formula; symmetry; system; functional; remark; result
Sr3CoTeO6; C2/c; -; ML-r2SCAN+U; without LO-TO splitting; top optical phonon 663 cm⁻¹
Na2ScCrS4; R3; 300 K; ML-r2SCAN+rVV10; -; isotopically pure lattice thermal conductivity 3.8 W/(m K)
GaP; F-43m; P on Ga's site; ML-r2SCAN+rVV10 with HSE06 band edges; further charges may be stable; transition level above valence band (+1/0) 1.25 eV
interface of In0.3125Ga0.6875As0.1875Sb0.8125 with AlxGa1−xSb (x = 0.4375) on GaSb(001); -; -; ML-HSE06 + spin-orbit coupling; this method failed a lab check; electron barrier from the first layer into the second 0.67 eV